ML-r2SCAN+rVV10 gives Y/B-doped Nb2O5 glass (15 cation % Y and 9 cation % B) (remark: a learned potential made the glass) a density of 4.3 g/cm³. ML-r2SCAN+rVV10 gives Hf-Al-Y-O glass (cation ratio Hf:Al:Y = 35:35:30) (remark: a learned potential made the glass) a density of 6.3 g/cm³. ML-r2SCAN+rVV10 predicts that IGTO glass (Sn:Ga:In = 67:24:9) (remark: a learned potential made the glass) has a density of 6.4 g/cm³. ML-r²SCAN gives non-crystalline iron-cobalt-niobium (49 at.% Fe, 33 at.% Co and 18 at.% Nb) (remark: a learned potential made the glass) a density of 8.3 g/cm³. ML-r²SCAN gives non-crystalline cobalt-iron-aluminum-boron (39 at.% Co, 26 at.% Fe, 12 at.% Al and 23 at.% B) (remark: a learned potential made the glass) a density of 7.1 g/cm³. ML-r2SCAN+rVV10 gives germanium-silicon-sulfur glass (2 at.% Ge, 2 at.% Si and 96 at.% S) (remark: a learned potential made the glass) a density of 2.1 g/cm³. ML-r²SCAN gives non-crystalline titanium-cobalt (67 at.% Ti and 33 at.% Co) (remark: a learned potential made the glass) a density of 5.9 g/cm³. ML-r2SCAN+rVV10 gives Te19.5Sc9.7W8.2O31.3N31.3 glass (remark: a learned potential made the glass) a density of 5.6 g/cm³. ML-r2SCAN+rVV10 gives Zn-Sn-Ga-B-O glass (cation ratio Zn:Sn:Ga:B = 68:14:10:8) (remark: a learned potential made the glass) a density of 5.5 g/cm³. ML-r2SCAN+rVV10 predicts that Bi-Ta-O glass (cation ratio Bi:Ta = 55:45) (remark: a learned potential made the glass) has a density of 8.4 g/cm³. ML-r2SCAN+rVV10 gives amorphous Sb5S60Ge35 (remark: a learned potential made the glass) a density of 3.1 g/cm³. ML-r2SCAN+rVV10 gives silver-indium-silicon-sulfur glass (7 at.% Ag, 6 at.% In, 21 at.% Si and 66 at.% S) (remark: a learned potential made the glass) a density of 2.8 g/cm³. ML-r²SCAN gives iridium-silicon-boron-phosphorus glass (25 at.% Ir, 6 at.% Si, 15 at.% B and 54 at.% P) (remark: a learned potential made the glass) a density of 7.4 g/cm³. ML-r2SCAN+rVV10 predicts that In-Ga-Sn-Si-O glass (cation ratio In:Ga:Sn:Si = 57:25:14:4) (remark: a learned potential made the glass) has a density of 6.3 g/cm³. ML-r2SCAN+rVV10 gives amorphous Si89Al11 oxynitride with 83% N (remark: a learned potential made the glass) a density of 3.0 g/cm³. ML-r2SCAN+rVV10 gives amorphous Al82Mg18 oxide (remark: a learned potential made the glass) a density of 3.1 g/cm³. ML-r2SCAN+rVV10 gives amorphous Si65Y28P7 oxide (remark: a learned potential made the glass) a density of 3.1 g/cm³. ML-r²SCAN gives non-crystalline iron-tantalum-zirconium-boron (62 at.% Fe, 14 at.% Ta, 9 at.% Zr and 15 at.% B) (remark: a learned potential made the glass) a density of 9.2 g/cm³. ML-r2SCAN+rVV10 predicts that germanium-tellurium-selenium glass (27 at.% Ge, 18 at.% Te and 55 at.% Se) (remark: a learned potential made the glass) has a density of 4.5 g/cm³. ML-r²SCAN predicts that amorphous Fe58Hf18W24 (remark: a learned potential made the glass) has a density of 12.5 g/cm³. ML-r2SCAN+rVV10 gives Zr11.9Si10Hf9.2Y8.8O30.1N30.1 glass (remark: a learned potential made the glass) a density of 6.0 g/cm³. ML-r²SCAN predicts that non-crystalline zirconium-calcium (58 at.% Zr and 42 at.% Ca) (remark: a learned potential made the glass) has a density of 3.7 g/cm³. ML-r2SCAN+rVV10 predicts that Hf-Nb-Ta-O glass (cation ratio Hf:Nb:Ta = 61:32:7) (remark: a learned potential made the glass) has a density of 7.6 g/cm³. ML-r2SCAN+rVV10 predicts that gallium-tellurium-sulfur glass (12 at.% Ga, 52 at.% Te and 36 at.% S) (remark: a learned potential made the glass) has a density of 4.7 g/cm³.